# Estimates from a network trained on simulations for known or invented materials

Compound & Space group & Functional & Modulus of rigidity (G) [GPa] \\
\hline
Ta$_{3}$Si & I$\bar{4}$, no. 82 & ML-DFT-r2SCAN & 91 \\
MnBeB$_{2}$ & P$\bar{6}$m2, no. 187 & ML-DFT-PBEsol & 159 \\
Fr3BaGa2SbPt2Pb & P222 & ML-r²SCAN+rVV10 & 8 \\
La$_{2}$PdCuAs$_{2}$Ge$_{2}$ & P$\bar{4}$m2, no. 115 & ML-DFT-r2SCAN & 40 \\
Ho$_{2}$CuO$_{4}$ & C2/m, no. 12 & ML-DFT-r2SCAN & 64 \\
Ba(AsF6)2 & P-1 & ML-r²SCAN+rVV10 & 14 \\
Hf2NbSi2 & P4/mbm & ML-DFT-PBEsol & 115 \\
La$_{4}$FeO$_{2}$S & P2/m, no. 10 & ML-r²SCAN+rVV10 & 36 \\
Mn$_{2}$NiRh$_{9}$ & P$\bar{3}$m1, no. 164 & ML-DFT-r2SCAN & 122 \\
Li$_{2}$NiMo$_{2}$O$_{8}$ & P1, no. 1 & ML-r²SCAN+U & 37 \\
K$_{3}$Mg$_{4}$Ga$_{4}$(TeO)F$_{24}$·H$_{2}$O & P1, no. 1 & ML-DFT-r2SCAN & 34 \\
ScTa$_{4}$Ge$_{3}$ & I4/mcm, no. 140 & ML-DFT-r2SCAN & 96 \\
Sc$_{2}$Ge & P$\bar{6}$2m, no. 189 & ML-DFT-PBEsol & 51 \\
Pt3CuAl4 & Imma & ML-DFT-r2SCAN & 61 \\
EuScGe & I4/mmm, no. 139 & ML-DFT-r2SCAN & 38 \\
Ca$_{2}$Ni$_{3}$IrPt$_{4}$ & P$\bar{4}$m2, no. 115 & ML-DFT-r2SCAN & 60 \\
Zr$_{2}$UIn$_{3}$Cu$_{3}$Te$_{12}$ & Cmcm, no. 63 & ML-r²SCAN+rVV10 & 19 \\
C$_{9}$H$_{6}$N$_{2}$OS$_{2}$ & Cmm2, no. 35 & ML-r²SCAN+rVV10 & 5 \\
SrCa$_{2}$V$_{2}$ & Cmc2$_{1}$, no. 36 & ML-DFT-r2SCAN & 12 \\
PaVO$_{3}$F$_{4}$ & P2/m, no. 10 & ML-DFT-r2SCAN & 23 \\
HfZr3C2S2 & P3m1 & ML-DFT-r2SCAN & 126 \\
CaSeO3 & P21 & ML-DFT-PBEsol & 22 \\
MgInTiN3 & R3m & ML-DFT-r2SCAN & 83 \\
Er3Ni13B2 & P6/mmm & ML-DFT-PBEsol & 85 \\
Al$_{5}$Re$_{4}$ & P$\bar{3}$m1, no. 164 & ML-DFT-r2SCAN & 97 \\
Ba6OS5 & C2/m & ML-r²SCAN+rVV10 & 26 \\
HgWMoSe4 & P21/m & ML-r²SCAN+rVV10 & 21 \\
MgZrAl$_{2}$Ir$_{3}$ & P2/m, no. 10 & ML-DFT-r2SCAN & 88 \\
Ni9GeAsRh9 & Amm2 & ML-DFT-r2SCAN & 87 \\
BaCuTe4AsW3 & Cmcm & ML-r²SCAN+rVV10 & 33 \\
YPd$_{4}$Pt & F$\bar{4}$3m, no. 216 & ML-DFT-r2SCAN & 57 \\
Mg$_{2}$Pa$_{3}$NbO$_{12}$ & P$\bar{3}$1m, no. 162 & ML-DFT (LDA) & 80 \\